Rough figures, taken from calculations and perturbed at random

At the approximate DFT-r2SCAN level, Si-vacancy-assisted migration of Si-site Sb in SiC in F-43m, #216 (3C, q = 0, unpaired electrons: 1) shows an energy barrier for three-dimensional migration of 4.54 eV.